Estimates, from a fitted model

For each compound: ML-estimated atomic volume Ω [Å³]; ML-estimated melting point [K]; ML-estimated bulk modulus [GPa]
Gd₂SrSe₄: 27.3 1800 57
MnGe₅O₅: 16.14 1100 65
MgS2O3: 14.39 850 51
Cccm Cs4VI6: 47.1 840 11.4
Mo₂DyLiO₈: 13.13 1400 90
Cd₃S₂Br₂: 25.7 1000 33.6
Ga₂BaTe₄: 34.6 1200 24.1
Ba2Ta2TeO10: 14.77 1900 100
VTePbO₅F: 14.37 990 51
V2.7Nb0.3S: 13.29 1900 194
P1̄ C₇Na₈BBrO₃: 15.69 960 32.8
NaMgAsO4: 12.12 1400 72
CdCaSb₂: 27.9 1100 44.1
Ba₂BS₂N₂F₁₃: 15.02 580 24.0
PbAl₂Cl₈: 28.6 470 13.6
TaNaS₂: 17.52 1800 90
GaAs₀.₉₇N₀.₀₃: 22.3 1400 75
P3̄m1 NiSr₂H₆: 11.23 1100 45.8
P4₂/n Ca₃Si₃H₂Zn₂O₁₂: 11.56 1400 86
ReYb₃O₈: 12.04 2100 163
CuPbF6: 13.83 720 22.4
ZrNi₀.₁Rh₀.₉: 17.57 1700 156
FeVKO₄: 14.98 1400 46.7
BeEuKF₆: 13.86 1100 43.4